Estimated by a model fitted to DFT

ML-estimated HSE06 gives the nearest-neighbour configuration of the As_Ge substitutional defect and Mn occupying one Si site in zinc-blende SiGe in F-43m (an ordered alloy) a binding energy (positive if they attract) (As_Ge(+1) + Mn_Si(-1) → As_Ge–Mn_Si(0)) of 0.84 eV.
ML-estimated HSE06 gives the Al_Si-Be_Si pair in HfSiO4 in I41/amd a binding energy (positive if they attract) (Al_Si(+1) + Be_Si(+1) → Al_Si–Be_Si(+2)) of 0.79 eV.
estimated HSE06 predicts that B at a site normally held by C adjacent to the N_Si substitutional defect in 3C-SiC in F-43m has an equilibrium binding energy at mid-gap of 1.95 eV.
ML-predicted HSE06 predicts that a nearest-neighbor pair of a zirconium atom occupying an aluminum site and selenium at an oxygen site in θ-Al2O3 has a neutral binding energy of 0.37 eV.
estimated HSE06 gives Ga occupying one Zn site and an interstitial F atom on neighbouring sites in cubic ZnSe a binding energy (positive if they attract) (Fermi level at the conduction band's bottom) of 0.58 eV.
ML-estimated HSE06 predicts that a Hf atom occupying a Mo site next to a C interstitial in bulk 2H-MoS2 has a defect-pair binding energy for Hf_Mo(-1) + C_i(+2) → Hf_Mo–C_i(+1) of 1.67 eV.
ML-predicted HSE06 gives the 1NN complex of Al at a site normally held by W with Sr substituting for W in 2H-WSe2 a binding energy (positive if they attract) (Al_W(0) + Sr_W(+1) → Al_W–Sr_W(+1)) of 1.51 eV.
ML-estimated HSE06 predicts that a complex of Sn substituting for Ti and a H_i interstitial in tetragonal SrTiO3 has a charge-neutral pair binding energy of -0.12 eV.